Estimated by a model fitted to DFT

## Y2Si2O7 (111) (thortveitite type)/CuZn (110) interface
estimated r²SCAN+rVV10 results
remark: this method failed a lab check: a work of adhesion's change between two substrates
work of separation: 0.8 J m⁻²